Surrogate-model predictions

{"formula": "TaNi2(110)/NdTe(100) junction", "xc": "ML-predicted r2SCAN+rVV10", "work of interfacial separation [J/m^2]": 2.1}
{"formula": "P63/mmc V2AlC(0001) on Fm-3m YH2(111)", "xc": "ML-predicted r2SCAN+rVV10", "work of interfacial separation [J/m^2]": 2.57}
{"formula": "PrNbO4(22-1)/Ag3AsS4(010) junction", "xc": "ML-predicted r2SCAN+rVV10", "work of interfacial separation [J/m^2]": 0.75}
{"formula": "P63/mmc Zn(0001) on C2/m TaAs2(20-1)", "xc": "ML-predicted r2SCAN+rVV10", "work of interfacial separation [J/m^2]": 1.38}